Machine-learning estimates (not simulated directly)

| Formula | Space group | System | Theory | Remark | Result |
|---|---|---|---|---|---|
| C15H15FP2OS | #9 | - | ML-r2SCAN+rVV10 | - | formation energy -0.15 eV/atom |
| Cu3NbSe2S2 | #35 | missing S atom (v_S) | ML-hybrid DFT (HSE06) | further charges may be stable | transition level above valence band (0/-1) 2.19 eV |
| BiSnF7 | P21 | - | ML-DFT (r2SCAN) | - | electronic permittivity by r2SCAN 2.54 |
| In3AuN | #127 | (001) surface | ML-DFT (r2SCAN) | - | surface energy 0.64 J/m2 |
| Pb (111) in contact with Ta3N5 (011) | - | - | ML-r2SCAN+rVV10 with HSE06 band edges | - | electron barrier 0.00 eV |
| metallic rhodium | #194 | Sn in dilute solid solution | ML-DFT (r2SCAN) | - | heat of solution from its element -0.65 eV |
| NbIr (110) on TeO3 (12-32) | - | - | ML-r2SCAN+rVV10 with HSE06 band edges | this method failed a lab check | electron barrier -0.34 eV |
| elemental bismuth | #166 | Ir in dilute solid solution | ML-r2SCAN+rVV10 | - | heat of solution from its element 1.92 eV |